Machine-learning estimates, not calculations

According to surrogate HSE06 hybrid DFT, O on N's site next to interstitial Ga in wurtzite GaN in P63mc has an E_bind (E_F at the VBM, isolated defects minus complex) of -1.9 eV.

According to ML-HSE06 hybrid DFT, Ga on Zr's site next to interstitial Cu in monoclinic ZrO2 in P21/c has an E_bind (neutral pair from neutral constituents, isolated defects minus complex) of 4.77 eV.

At the surrogate HSE06 hybrid DFT level, boron at the carbon position paired with fluorine at the carbon position (B_C–F_C) in 4H-carborundum in P6_3mc shows an E_bind ((B_C-F_C)^0 from B_C^- + F_C^+, isolated defects minus complex) of 1 eV.

At the ML-predicted HSE06 hybrid DFT level, beryllium at the hafnium position paired with a missing hafnium atom (Be_Hf–V_Hf) in monoclinic hafnium(IV) oxide in P2_1/c shows an E_bind ((Be_Hf-V_Hf)^2- from Be_Hf^2- + V_Hf^0, isolated defects minus complex) of 1.1 eV.